Values estimated by a neural network for known or invented materials (not first-principles results)

Crystal	Space group	Method	Remark	Estimated change in the smallest direct energy gap per unit volumetric strain [eV]
MnCs2F5	#2	ML-r2SCAN+U	-	0.5
InSbSe	C2/m	ML-r2SCAN+rVV10	-	1.2
Ag9Tm3S8	#2	ML-r2SCAN+rVV10	4f levels left out	-0.6
SnCrF5	#71	ML-r2SCAN+U	-	3.8
Co5Fe2Zn2V4O24	#12	ML-r2SCAN+U	-	1.1
Bi2Zn2Ba2O	#194	ML-r2SCAN+rVV10	-	-3.4
Sc2RaF8	#12	ML-r2SCAN	-	-2.5
MnGeTeO6	#4	ML-r2SCAN+U	-	0.1